Estimates, from a fitted model

For each compound: ML-estimated refractive index n; ML-estimated heat of formation [eV atom⁻¹]; ML-estimated elastic modulus E [GPa]; ML-estimated E_g [eV]; ML-estimated Debye temperature Θ_D [K]
KBa3La3Si6O20 | 1.72 -3.42 98 6.5 397
orthorhombic NaCe2O3H (Immm) | 2.22 -2.79 117 1.9 372
monoclinic strontium palladium selenide SrPdSe2 (Cm) | 3.15 -1.22 49.3 0.8 210
tetragonal Rb2CoCl4(H2O)2 (P42/mnm) | 1.60 -1.42 23.6 3.8 218
Sr3Si2GeC3S15 | 2.13 -0.86 36.3 3.4 264
Ba2KIO6 | 1.81 -2.06 91 3.6 323
niobium zirconium sulfide Nb2ZrS7 | 3.38 -1.26 61 0.9 274
Zn(NH3)2I2 | 1.78 -0.50 18.9 4.2 185
Al12Pb5Se2O30 | 1.83 -2.53 99 4.2 380
Be3As0.5P3.5H20C4N2O12 | 1.55 -1.20 30.6 5.9 380
NH4SrF3 | 1.45 -1.94 46.1 8.1 368
Zn2AgP2HO8 | 1.65 -1.99 52 4.2 309
CaNiPHO5 | 1.72 -2.35 129 4.6 546
hexagonal BaTi(GeO3)3 (P-6c2) | 1.84 -2.45 126 3.9 434
europium cobalt oxide Eu0.97Co0.03O | 2.18 -3.12 135 1.1 343
TeSm2O6 | 1.96 -2.82 154 4.0 402